Estimates for ideal, clean interfaces

According to ML-r2SCAN+rVV10, Pm-3m HoTl(110) on I-42d CuGaS2(101) (remark: this method failed a lab check: work of separation) has a work of separation per unit area of 1.93 J/m2. At the ML-r2SCAN+rVV10 level, Pm-3n Nb3Au(100) on Cmce Ta3I7(001) (remark: this method failed a lab check: work of separation) shows a work of separation per unit area of 0.99 J/m2. According to ML-r2SCAN+rVV10, Fm-3m NiSi2(111) on Im-3m Mo(100) has a work of separation per unit area of 4.63 J/m2. At the ML-r2SCAN+rVV10 level, P6_3/mmc TaS2(0001) on I-42d CuAlTe2(110) (remark: this method failed a lab check: work of separation) shows a work of separation per unit area of 0.25 J/m2.